# ML estimates for possibly hypothetical materials (not calculations)

When CuSc5Se8 (F-43m) is calculated with ML-r²SCAN, the r2SCAN-BTE orientationally averaged lattice thermal conductivity at 300 K in the isotopically pure limit is 3.4 W m⁻¹ K⁻¹.

We ran ML-HSE06 on CrMn₂SbP₄O₁₅ (P6₃/mmc, hexagonal) and found that its electronic dielectric constant is 2.93.

When Al₃WNb₁₂ (Pmmm, orthorhombic) is calculated with ML-r²SCAN, the bulk modulus B_0 is 177 GPa.

When Fd-3m LaRu2(110) on F-43m GaAs(111)B, fit 2 is calculated with ML-r²SCAN+rVV10 (remark: this method failed a lab check), the work of separation is 3.01 J/m².

When MoY on amorphous Al2O3 with 7 O/nm² between them is calculated with ML-r²SCAN (remark: a learned potential made the glass; this method failed a lab check), the effective workfunction Φ_eff is 3.18 eV.

We ran ML-r²SCAN on LaSiBO₅ (P3₁21, trigonal) and found that its effective mass (holes) is 2.06 mₑ.

When In0.5Ga0.5As0.9375Sb0.0625/InP on InP(110) is calculated with ML-HSE06 with spin–orbit coupling (remark: this method failed a lab check), the conduction band offset (second layer relative to the first layer) is 0.29 eV.

When Mo₃Pu₂Si₄ (Fd3̄m, cubic) is calculated with ML-r²SCAN, the bulk modulus B_0 is 156 GPa.